Predictions of a model fitted to DFT for real and hypothetical materials (not first-principles results)

Co11W3N14 (C2) | ML-DFT (r2SCAN) | net spin moment 0.001 μB/atom
Mg4V3O7 (C2/m) | ML-r2SCAN+U | net spin moment 0.000 μB/atom
CaPBi2 (P4/mmm) | ML-r2SCAN+rVV10 | net spin moment 0.000 μB/atom
AgBi3 (Pnma) | ML-DFT (r2SCAN) | net spin moment 0.000 μB/atom